At the ML-r2SCAN shifted to the HSE06 gap level, CaZrP₂O₈ in I4̄m2 shows an α at 589 nm (direct transitions only) of 0 per μm.
According to ML-r2SCAN+rVV10 shifted to the HSE06 gap, NaLiCeSe3 in P21/m has an α at 589 nm (direct transitions only) of 7 per μm.